crystal & symmetry & theory & remark & estimated least direct gap slope with log volume [eV] \\
\hline
PdY$_{2}$NiO$_{5}$ & P4/mbm, no. 127 & ML-r2SCAN & - & -1.71 \\
IrSrF$_{5}$ & C2/c, no. 15 & ML-r2SCAN & - & -1.75 \\
AuAg$_{2}$RbS$_{2}$ & C2/m, no. 12 & ML-r²SCAN+rVV10 & - & 1.67 \\
BiMgO$_{2}$F & P2$_{1}$/m, no. 11 & ML-r2SCAN & - & 1.45 \\
Cd$_{7}$CaTe$_{16}$ & R$\bar{3}$, no. 148 & ML-r²SCAN+rVV10 & - & 0.74 \\
CuGeF6 & P-1 & ML-r2SCAN & - & 0.76 \\
AcF$_{3}$ & P2$_{1}$/m, no. 11 & ML-r²SCAN+rVV10 & - & -4.46 \\
Zr$_{5}$K$_{4}$O$_{12}$ & P$\bar{3}$m1, no. 164 & ML-r2SCAN & - & 0.81 \\
RuBaO$_{4}$ & I4$_{1}$/amd, no. 141 & ML-r2SCAN & - & 0.36 \\
CuLaCaS$_{3}$ & Cmcm, no. 63 & ML-r2SCAN & - & -0.52 \\
C$_{2}$BiF$_{6}$ & P$\bar{1}$, no. 2 & ML-r²SCAN+rVV10 & - & 0.11 \\
RbInGeBi$_{6}$Te$_{12}$ & R$\bar{3}$, no. 148 & ML-r²SCAN+rVV10 & - & 1.99 \\
Al$_{2}$GeO$_{5}$ & I4$_{1}$/amd, no. 141 & ML-r2SCAN & - & -7.72 \\
RbDyBaTe3 & Cmcm & ML-r²SCAN+rVV10 & 4f levels left out & 1.93 \\
ZrHf$_{3}$Se$_{2}$N$_{4}$ & P$\bar{1}$, no. 2 & ML-r2SCAN & - & 0.76 \\